| Crystal | Space group | Theory | Remark | Result |
|---|---|---|---|---|
| In0.125Ga0.875As/In0.3125Al0.6875As0.125P0.875 on a (110) AlAs0.375P0.625 substrate | - | ML-HSE06 + spin-orbit coupling | this method failed a lab check | electron barrier from the first layer into the second -0.10 eV |
| Sr5NbN5 | Pbcm | ML-r2SCAN | without LO-TO splitting | top optical phonon 758 cm-1 |